Estimates for ideal, clean interfaces

{"formula": "D0a Cu3Al(001)/hexagonal Sr(0001) interface", "xc": "surrogate r2SCAN+rVV10", "work of separation [J/m²]": 2}